| Compound | Space group | Method | Result |
|---|---|---|---|
| MoVY$_{2}$ | P4/mmm | ML-r2SCAN meta-GGA | resistivity times mean free path along best axis 17.0 ×10⁻¹⁶ Ω m² |
| Ti$_{5}$Si$_{4}$Mo$_{5}$ | Cm | ML-r2SCAN meta-GGA | Poisson ratio 0.283 |